Properties predicted by machine learning for possibly hypothetical materials (not calculations)

Task: estimate the ML-r2SCAN meta-GGA result for trigonal Mg2CdRb3F9 (space group P-3m1).
Answer: electron effective mass 0.58 m_e

Q: What does ML-r2SCAN meta-GGA give for triclinic Mo4Rb5SbO16 (space group P-1)?
A: The bulk modulus is 24.2 GPa.

Task: estimate the ML-r2SCAN meta-GGA result for the Ir3Y–amorphous ZrO2 interface (remark: a learned potential made the glass).
Answer: unrelaxed work of separation 3.19 J/m²

Q: What does ML-r2SCAN meta-GGA give for the (010) surface of Bi2NbSiO8 (space group Cmmm)?
A: The surface energy is 0.36 J/m2.

Task: estimate the ML-HSE06 + spin-orbit coupling result for the junction between InSb0.4375P0.5625 and Al0.875Ga0.125As0.25Sb0.75, pseudomorphic on InP(001) (remark: this method failed a lab check).
Answer: hole barrier from the first layer into the second 0.15 eV

Task: estimate the ML-HSE06 hybrid DFT result for C at the O position in orthorhombic LaGaO3 (lanthanum gallate) (space group Pnma) (remark: further charges may be stable).
Answer: transition level above valence band (0/-1) 3.11 eV

Q: What does ML-r2SCAN meta-GGA give for the crystalline Al3MoN4–amorphous HfO2 interface (remark: a learned potential made the glass; this method failed a lab check)?
A: The effective work function is 3.60 eV.

Task: estimate the ML-r2SCAN meta-GGA result for the (0 1 0) surface of monoclinic Hf20Na9As30 (space group C2/m).
Answer: adsorption energy of F by r2SCAN -1.91 eV

Task: estimate the ML-r2SCAN meta-GGA result for the (010) surface of K3SbS4 (space group Pmn21).
Answer: ionization potential 4.62 eV

Task: estimate the ML-r2SCAN meta-GGA result for trigonal Na3K3Te2Cl2 (space group P3m1).
Answer: mean lattice thermal conductivity with one isotope of each element at 300 K by the Boltzmann equation in r2SCAN 0.77 W/(m K)

Task: estimate the ML-r2SCAN+U and HSE06 result for triclinic Mn2CoO5 (space group P-1).
Answer: static dielectric constant 13.9

Task: estimate the ML-r2SCAN with HSE06 band edges result for a Ce monovacancy in monoclinic NpCe2K3Se6 (space group C2/m) (remark: further charges may be stable).
Answer: transition level above valence band (0/-1) 0.80 eV

Task: estimate the ML-r2SCAN meta-GGA result for rhombohedral KTaO3 (potassium tantalate) (space group R-3).
Answer: electronic permittivity by r2SCAN 3.37

Q: What does ML-r2SCAN with HSE06 band edges give for In at the Si position in stillwellite-type LaSiBO5 (space group P31) (growth conditions most conducive to defect formation) (remark: further charges may be stable)?
A: The formation energy with Fermi level in mid gap is 0.73 eV.

Task: estimate the ML-r2SCAN+U result for SrZnNiO3 (space group Pmmn) (at 300 K).
Answer: isotopically pure lattice thermal conductivity 6.0 W/(m K)

Q: What does ML-r2SCAN meta-GGA give for Au in the Al matrix (T = 800 K)?
A: The free energy of segregation to grain boundaries is -0.43 eV.